{"compound": "Ti5IrGa2", "space_group": "I4/mmm", "method": "ML-r2SCAN meta-GGA", "Debye temperature [K]": 395}
{"compound": "Ca2OY", "space_group": "P4mm, #99", "method": "ML-r2SCAN meta-GGA", "Debye temperature [K]": 311}
{"compound": "La3Zn3Fe3SiAu2", "space_group": "I41/amd", "method": "ML-r2SCAN meta-GGA", "Debye temperature [K]": 232}
{"compound": "Ca2PdGe2 (calcium palladium germanide)", "space_group": "C2/m, #12", "method": "ML-r2SCAN meta-GGA", "Debye temperature [K]": 325}
{"compound": "InLaS6Te", "space_group": "P312, #149", "method": "ML-r2SCAN meta-GGA", "Debye temperature [K]": 250}
{"compound": "Ta3NbB8", "space_group": "P3m1", "method": "ML-r2SCAN meta-GGA", "Debye temperature [K]": 696}
{"compound": "intermetallic Al2AgZn3", "space_group": "R-3m, #166", "method": "ML-r2SCAN meta-GGA", "Debye temperature [K]": 326}
{"compound": "Sr2Cu4InGe3 (strontium copper indium germanide)", "space_group": "P-4m2, #115", "method": "ML-r2SCAN meta-GGA", "Debye temperature [K]": 302}